Estimated by a model fitted to DFT

At the surrogate HSE06 level, a nearest-neighbor pair of interstitial Be and Hf at a Ga site in wurtzite GaN shows a pair binding energy at total charge +1 of -0.18 eV.

According to ML-estimated HSE06, the nearest-neighbour configuration of one Cr atom in an interstitial position and the Sb-on-Si substitution in β-Si3N4 (P63/m) has an energy lowering upon pairing, Sb_Si(+1) + Cr_i(0) → Sb_Si–Cr_i(+1) of 0.88 eV.

According to ML-predicted HSE06, the W_Zr-H_i complex in monoclinic ZrO2 (P21/c) has a binding energy (positive if they attract) (W_Zr(-1) + H_i(-1) + e⁻ → W_Zr–H_i(-3)) of 0.11 eV.

At the estimated HSE06 level, F on O's site next to interstitial Na in alpha-quartz SiO2 shows a binding energy (positive if they attract) (F_O(-1) + Na_i(-1) → F_O–Na_i(-2)) of 0.1 eV.

At the ML-HSE06 level, substitutional copper on the zinc sublattice paired with an extra, interstitial potassium atom in wurtzite ZnO (P63mc) shows a binding energy (positive if they attract) (Cu_Zn(0) + K_i(+1) + e⁻ → Cu_Zn–K_i(0)) of 0.87 eV.

According to ML-estimated HSE06, the first-neighbour pair formed by a vacancy left by a missing S atom and one F atom in place of a host S atom in 2H-WS2 has a binding energy (positive if they attract) (between neutral defects) of 0.28 eV.

At the surrogate HSE06 level, an extra, interstitial lithium atom beside a fluorine interstitial in zinc-blende CdTe (F-43m) shows a E_B (neutral) of 1.81 eV.

At the estimated HSE06 level, one N atom in place of a host O atom adjacent to a single As atom replacing O in rock-salt MgO shows a fixed-charge binding energy (q = +3) of 2.2 eV.